compound; space group; system; functional; remark; result
largely disordered WHf/amorphous HfO2, with 4.5 O/nm² at the interface; -; -; ML-r²SCAN; "a learned potential made the glass; this method failed a lab check"; effective work function 3.69 eV
SrPbMgMoO6; I-4; vacancy on the O sublattice; ML-HSE06; further charges may be stable; (+1/0) defect level above the top of the valence band 3.07 eV